Estimates from a network trained on simulations for real and hypothetical materials

Calculations on glassy Si0.96La0.04OxNy (N/(N+O) = 0.3) with ML-r2SCAN+rVV10 (remark: a learned potential made the glass) yield a per-atom formation energy of -2.33 eV/atom.
Calculations on amorphous S31W5Sb4Te60 with ML-r2SCAN+rVV10 (remark: a learned potential made the glass) yield a per-atom formation energy of 0.05 eV/atom.
Calculations on glassy K2O/P2O5-doped ZrO2 (18.6 mol% K2O and 5.6 mol% P2O5) with ML-r2SCAN+rVV10 (remark: a learned potential made the glass) yield a per-atom formation energy of -3.28 eV/atom.
Calculations on glassy Ge61Se34Te5 with ML-r2SCAN+rVV10 (remark: a learned potential made the glass) yield a per-atom formation energy of -0.01 eV/atom.